Estimates, from a fitted model

Columns: ML-estimated bulk modulus B [GPa]; ML-estimated Debye characteristic temperature [K]
Sm2SrP2O7, 90, 393
MoRh, 270, 453
MnPbH2C3O7, 50, 312
MgGe0.98Si0.02P2, 72, 399
tetragonal SnBiClO2 [I4/mmm, No. 139], 60, 233
monoclinic Ag2Te0.51S0.49 [P21/c, No. 14], 58, 148
IrNiAs2, 160, 278
CrN2 (chromium dinitride), 330, 1003
ZnIn2O4, 170, 431
Hf13Ca, 100, 233
monoclinic ScSe2 [C2/m, No. 12], 50, 262
Ca4Co3C5, 90, 400
Sc2Si4CN6, 180, 846
Pr0.99Eu0.01, 29, 149
tetragonal LaFeAsO0.9F0.1 [P4/nmm, No. 129], 90, 314
AgGe2I8Br, 12, 109